ML estimates for real and hypothetical materials (not first-principles results).

[ML-r2SCAN+rVV10] C13H12ClNO4 (I-4): formation enthalpy = -0.24 eV atom⁻¹
[ML-DFT (PBEsol)] Ta3CoNi3B6(100) surface (P-1): γ_surf = 3.16 J/m2
[ML-r2SCAN, quasi-harmonic to first order] Fe7Al (Im-3m): r²SCAN orientation-averaged coefficient of linear thermal expansion at room temperature = 11.2 ppm/K
[ML-DFT (r2SCAN)] Tl3Ba/a-HfO2 interface (remark: a learned potential made the glass; this method failed a lab check): effective workfunction Φ_eff = 3.36 eV
[ML-r2SCAN+rVV10] Fr2Au3Br (P-3m1), (01-11) surface: vacuum work function = 3.05 eV
[ML-HSE06+D3] HgPaBiI (Pmma): predicted bandgap = 0.00 eV
[ML-r2SCAN+rVV10] interface between Au(111) and S-terminated 211 MAX-structured Ti2SC(0001) (remark: this method failed a lab check): interface separation energy = 1.26 J/m2
[ML-DFT (r2SCAN)] LuWAs2 (Fd-3m): formation enthalpy = -0.56 eV atom⁻¹
[ML-RPBE] Nb3S5 (P42/n), (110) surface: Ead of O using RPBE = -0.10 eV
[ML-DFT (r2SCAN)] Ti7Mg6(10-11) surface (R-3m): γ_surf = 1.29 J/m2
[ML-r2SCAN+U] FeAl2Br9 (P-3m1), (0001) surface, from the bulk band edges: VBM depth below vacuum = 7.43 eV
[ML-r2SCAN+rVV10 with HSE06 band edges] interface between Zn(0001) and wurtzite-structured BeO(10−10): φBn = 4.86 eV
[ML-DFT (r2SCAN)] amorphous Hf42Ba32Si16Al10 oxide (remark: a learned potential made the glass): ε(0) = 13.1
[ML-r2SCAN with HSE06 band edges] H-terminated diamond(111) contacted by Ni3Sn4 (remark: this method failed a lab check): φBn = 4.86 eV
[ML-DFT (r2SCAN)] Ti3V2Zn8Ir (Ia-3): bulk modulus = 128 GPa
[ML-hybrid DFT (HSE06)] RbAgTiO3 (C2/c): formation enthalpy = -2.06 eV atom⁻¹